{"formula": "C₁₂H₁₆ClN", "sg": "#4", "xc": "ML-DFT (r2SCAN)", "enthalpy of formation [eV/atom]": -0.14}
{"formula": "ordered TaZn₁.₅Cd₁.₅Si₃Sb₆P", "sg": "#12", "xc": "ML-r2SCAN+rVV10", "enthalpy of formation [eV/atom]": -0.02}
{"formula": "LuHfSbTe6", "sg": "P212121", "xc": "ML-hybrid DFT (HSE06)", "enthalpy of formation [eV/atom]": -0.78}
{"formula": "La₅Y₅Si₄Sn₂Bi₄", "sg": "#99", "xc": "ML-r2SCAN+rVV10", "enthalpy of formation [eV/atom]": -0.97}
{"formula": "CaMgSnPbSe₄", "sg": "#10", "xc": "ML-r2SCAN+rVV10", "enthalpy of formation [eV/atom]": -1.18}
{"formula": "MnFe₂Ni₄RuRh₃", "sg": "#139", "xc": "ML-DFT (r2SCAN)", "enthalpy of formation [eV/atom]": -0.10}
{"formula": "magnesium silicon nitride (MgSiN₂)", "sg": "#33", "xc": "ML-r2SCAN+rVV10", "enthalpy of formation [eV/atom]": -1.46}
{"formula": "H₁₄C₁₃O₄", "sg": "#11", "xc": "ML-r2SCAN+rVV10", "enthalpy of formation [eV/atom]": -0.26}
{"formula": "V₂Cu₃NiBiO₉", "sg": "#12", "xc": "ML-DFT (r2SCAN)", "enthalpy of formation [eV/atom]": -1.59}
{"formula": "Rb₃CaCd₂F₉ (rubidium calcium cadmium fluoride)", "sg": "#164", "xc": "ML-DFT (r2SCAN)", "enthalpy of formation [eV/atom]": -3.06}
{"formula": "Ag₇BiTl₈Al₁₆S₃₂", "sg": "#35", "xc": "ML-DFT (r2SCAN)", "enthalpy of formation [eV/atom]": -0.95}
{"formula": "sodium heptafluoroniobate(V) (Na₂NbF₇)", "sg": "#60", "xc": "ML-DFT (r2SCAN)", "enthalpy of formation [eV/atom]": -3.32}